Estimates from a network trained on simulations (not calculations):

La2Ag2O2TeSe in P4mm
functional: ML-DFT (r2SCAN)
remark: without LO-TO splitting
top optical phonon: 414 cm⁻¹

Pm-3m PrCd(100) on P4/mbm YB4(110)
functional: ML-r2SCAN+rVV10
remark: this method failed a lab check
work of separation: 3.71 J/m²

1L arsenene in contact with HfN(100)
functional: ML-r2SCAN+rVV10 with HSE06 band edges
remark: this method failed a lab check
electron barrier: 0.44 eV

amorphous Ag0.2Sb0.18Se0.62
functional: ML-r2SCAN with HSE06's shift
remark: a learned potential made the glass; this method failed a lab check
estimated Tauc gap: 0.90 eV

amorphous Ge0.46Mg0.33Sn0.21O1.67
functional: ML-DFT (r2SCAN)
remark: a learned potential made the glass
static dielectric constant: 10.2

monoclinic Re3S4Cl in #14
functional: ML-hybrid DFT (HSE06)
estimated band gap: 2.53 eV

orthorhombic KLiPuS3 in #63
functional: ML-r2SCAN+rVV10
mean electron mass: 7.4 electron masses

PtTe2 in contact with H-terminated diamond(100)
functional: ML-r2SCAN with HSE06 band edges
remark: this method failed a lab check
electron barrier: 4.84 eV

orthorhombic Sc2Se3 in #70, substitutional fluorine impurity at the selenium site (FSe)
functional: an ML model of the study of a defect (r2SCAN, against HSE06's band edges)
remark: further charges may be stable
defect's formation energy in mid-gap, under the growth that favours it: 0.48 eV

CrPaS4 in Cc
functional: ML-r2SCAN+U
bulk modulus: 49.2 GPa

B2 HoRh(111)/cubic PbTe(111) interface
functional: ML-r2SCAN+rVV10 with HSE06 band edges
remark: this method failed a lab check; 4f levels left out
electron barrier: -0.30 eV

Si0.90625Ge0.09375/Si heterojunction grown on GaAs(110)
functional: ML-HSE06 + spin-orbit coupling
remark: this method failed a lab check
electron barrier from the first layer into the second: -0.03 eV

trigonal In2BiS (11-20) surface in #164
functional: ML-r2SCAN+rVV10
work function: 4.29 eV

Ti3GaN in Cmcm, (001) surface
functional: ML-DFT (r2SCAN)
work function: 3.75 eV

amorphous Si0.46B0.3P0.19Ge0.05O1.945
functional: ML-r2SCAN with HSE06's shift
remark: a learned potential made the glass; this method failed a lab check
estimated Tauc gap: 6.73 eV

Os(0001) in contact with LaPO4(001)
functional: ML-r2SCAN+rVV10
remark: this method failed a lab check
work of separation: 0.97 J/m²